# Values estimated by a neural network for possibly hypothetical materials (not first-principles results)

ML-r2SCAN+rVV10 predicts that InAuO₂ [P4₂/m] (T/K = 300) has a median phonon MFP for thermal transport of 54 nm.
ML-DFT-r2SCAN predicts that La₇ZrAl₇Zn₇At₂Rh₇ [R3] has an average volume per atom of 21.5 Å3/atom.
ML-DFT-r2SCAN predicts that Be₂BaP₂ [I4/mmm] has a mh* (DOS) of 1.37 mₑ.
ML-DFT-r2SCAN gives Pb₂NbO₄Br [Ama2] a longitudinal e_max of 2.18 C/m².
ML-DFT-r2SCAN gives Co₇Pb₂Y₃ [R-3m] a Young modulus of 94 GPa.
ML-r2SCAN+U predicts that TiRbTl₂F₆ [P-1] has a mh* (DOS) of 14.1 mₑ.
ML-DFT-r2SCAN predicts that Ca₂P₃Ge [Pmm2] has a mean imaginary dielectric constant ε₂ due to interband transitions at wavelengths of 800 to 2500 nm of 7.6.
ML-r2SCAN+U gives the neutral O vacancy in Cu₃Sc₂Hf₃La₄O₁₈ [C2/c] a vacancy-induced change in total magnetic moment of 0.132 μB.
ML-r2SCAN+rVV10 gives Ca₅SSe₄ [I4/m] an electron DOS mass mde of 1.04 mₑ.
ML-r2SCAN+rVV10 shifted to the HSE06 gap predicts that C₂₈H₁₆Cu₂F₈Ba₂O₁₀ [P-1] has a limiting efficiency of a 0.5-micrometre-thick solar cell based on the direct absorption spectrum of 0.2 %.
ML-DFT-r2SCAN gives Co₂₁Zn₂Ge [P3m1] a site magnetic moment (max.) of 2.06 μB.
ML-r2SCAN+rVV10 gives orthorhombic Sr₂Nb₂O₇(010) with a cubic BN(110) overlayer an interfacial dipole of 1.96 eV.